These calculated values have been blurred a little, so none is exact

crystal & space group & case & method & E(0/2+) - E$_{VBM}$ [eV] \\
\hline
wurtzite GaN & #186 & oxygen–tin complex (O$_{N}$–Sn$_{Ga}$) & approximate HSE06 & 2.32 \\